Calculated results with some random noise added

compound & system & functional & remark & (0/-) thermodynamic transition level above the valence band edge [eV] \\
\hline
wurtzite GaN & B at the Ga position complexed with the F interstitial & approximate HSE & B_Ga–F_i can rearrange into a lower defect & 2.04 \\